Machine-learned estimates follow: all values approximate what the named method would give, and none is a calculation or measurement. Some random noise has been added.

Note that the ML-HSE06 interstitial binding energy (relative to the existing neutral cluster and a distant neutral interstitial, positive if bound) for one Ni atom in an interstitial position bound to a vacancy decorated with four C on adjacent substitutional sites in Ge is 2.0 eV.
The ML-HSE06 value of the defect binding energy (pair and separate parts all uncharged, positive means bound) for a pair of adjacent defects in silicon comprising the Mo_i defect and an interstitial Au atom is 0.9 eV.
In the ML-HSE06 description of the Ag-on-Si substitution directly beside Al at an interstitial site in silicon (remark: all defects neutral), the defect-defect binding energy is 2.08 eV.
ML-HSE06 predicts the binding energy (separated minus paired, all defects neutral) for SiGe with N at an interstitial site sitting right next to the Ta_Si substitutional defect to be 3.11 eV.
Checked the ML-HSE06 association energy (energy released on pairing, with all species neutral) for substitutional Mn on the Si site and one vanadium atom in place of a host Ge atom side by side in SiGe and got 3.1 eV.
Note on interstitial N with the S_i defect as its nearest neighbour in SiGe (remark: all defects neutral): pair binding energy with ML-HSE06 is 0.9 eV.
Within ML-HSE06, the pair binding energy for a pair of adjacent defects in Si comprising one Ba atom in place of a host Si atom and a single S atom replacing Si (remark: all defects neutral) comes to 3.1 eV.
Next is W at a site normally held by Si with substitutional Mn on the Si site as its nearest neighbour in Si, where ML-HSE06 puts the pair stabilization energy (energy saved by combining two neutral defects into a neutral complex) at 1.93 eV.
When germanium containing B at an interstitial site attached to a vacancy with four S on neighbouring lattice sites is treated with ML-HSE06, the trapping energy (energy released when the neutral cluster binds one more neutral interstitial) is 3.6 eV.
The ML-HSE06 number for the pairing energy (isolated neutral defects minus neutral pair, positive if bound) of the nearest-neighbour configuration of a single Ag interstitial and Hf on the Si sublattice in Si is about 2.0 eV.
The ML-HSE06 data give the defect binding energy (pair and separate parts all uncharged, positive means bound) for the Au-on-Ge substitution in the first coordination shell of an interstitial vanadium atom in SiGe, ordered as zinc blende (the real alloy is random) as 1.73 eV.
Estimated binding energy (neutral pair relative to its separate neutral parts, positive if bound) for the 1NN complex of a vacancy with an interstitial Ru atom in germanium (ML-HSE06): 3.3 eV.
Question: For an extra C atom between lattice sites added to a single Ga2V defect in silicon, what is the trapping energy (energy released when the neutral cluster binds one more neutral interstitial) in ML-HSE06? Answer: 5.50 eV.
The ML-HSE06 prediction for the interstitial trapping energy (energy before capture minus energy after, neutral charge states throughout) of Ru at an interstitial site trapped by a monovacancy with four Ge substituted in its first shell in Si is 3.7 eV.
